Learned estimates of DFT results for real and hypothetical materials:

Task: estimate the ML-r²SCAN+rVV10 with HSE06 band edges result for Bi(0001) on ZrO2(111) (baddeleyite structure).
Answer: Schottky barrier Φn 1.42 eV

Task: estimate the ML-r2SCAN result for Al5Fe44Co3 [R3m].
Answer: ωp 4.13 eV

Q: What does ML-r²SCAN with HSE06 band edges give for antisite In on the As sublattice in CuInO(AsO4) [Pnma] (remark: further charges may be stable)?
A: The trap level Et − Ev (+/0) is 0.88 eV.

Q: What does ML-r2SCAN give for Ge (110) covered by PdAs2?
A: The interfacial energy is 0.79 J m⁻².

Task: estimate the ML-PBEsol+U result for Nb2VO6 [Pbcn].
Answer: electronic dielectric constant 8.3

Task: estimate the ML-r2SCAN result for InSi2Ag6Pd2 [C2/m].
Answer: electron-phonon resistivity at 300 K 15.3 μΩ·cm

Task: estimate the ML-r2SCAN result for CaGeP2 [I-42d] (remark: without LO-TO splitting).
Answer: highest-frequency Γ mode without LO–TO splitting 388 cm-1

Task: estimate the ML-r²SCAN+rVV10 result for AlSbSe3 [P21/m].
Answer: effective mass of electrons 0.46 m0